Predictions of a model fitted to DFT:

Calculations on Va_O migration in V₃Si₂O₈ (Pc, no. 7) (ion charge: -2, path: the easiest) with ML-r2SCAN+U on a learned potential's paths yield a diffusion barrier of 1.2 eV.
Calculations on v_Hf migration in HfSi₂CN₄ (Cccm, no. 66) (ion charge: 3, path: the easiest) with ML-r2SCAN on a learned potential's paths yield a diffusion barrier of 3.4 eV.
Calculations on diffusion of interstitial rubidium in RbCdSbBr₆ (P312, no. 149) (ion charge: 1, path: the easiest) with ML-HSE06 on a learned potential's paths yield a diffusion barrier of 0.3 eV.
Calculations on diffusion of interstitial iron in FeGa (P4/mmm, no. 123) (path: the easiest) with ML-r2SCAN on a learned potential's paths yield a diffusion barrier of 0.5 eV.
With ML-r2SCAN+rVV10 on a learned potential's paths, we obtain for v_Cd migration in spinel Dy₂CdS₄ (ion charge: 2, path: the easiest) a diffusion barrier of 1.0 eV.
With ML-HSE06 on a learned potential's paths, we obtain for diffusion of interstitial oxygen in Ca₂ZrO₄ (P4₁22, no. 91) (path: the easiest) a diffusion barrier of 0.8 eV.
Calculations on S migration by the vacancy mechanism in BiTh2S2 (I4/mmm) (path: the easiest) with ML-r2SCAN on a learned potential's paths yield a diffusion barrier of 2.0 eV.
With ML-r2SCAN on a learned potential's paths, we obtain for diffusion of interstitial carbon in Ti₅NbC₄ (C2/m, no. 12) (path: the easiest) a diffusion barrier of 1.9 eV.
With ML-HSE06 on a learned potential's paths, we obtain for diffusion of interstitial copper in CuTiP₂Se₆ (P1, no. 1) (ion charge: 1, path: the easiest) a diffusion barrier of 0.5 eV.
Calculations on v_Zn migration in ZnInGaTe₄ (R3m, no. 160) (ion charge: 2, path: the easiest) with ML-r2SCAN on a learned potential's paths yield a diffusion barrier of 1.2 eV.
With ML-r2SCAN on a learned potential's paths, we obtain for diffusion of interstitial strontium in Sr₅Sn₂P₆ (Pbam, no. 55) (ion charge: 2, path: the easiest) a diffusion barrier of 0.8 eV.
Calculations on v_O migration in platinic oxide (Fm3̄m, no. 225) (ion charge: -2, path: the easiest) with ML-r2SCAN on a learned potential's paths yield a diffusion barrier of 2.4 eV.